Machine-learning estimates, not calculations

estimated r2SCAN+rVV10 gives cubic La(111)/orthorhombic Cu2MgSiS4(010) (remark: this method failed a lab check: work of separation) a work of separation of 1.41 J/m2.

estimated r2SCAN+rVV10 predicts that Pnnm OsP2(101) on Pbam PbZrO3(001) has a work of separation of 1.44 J/m2.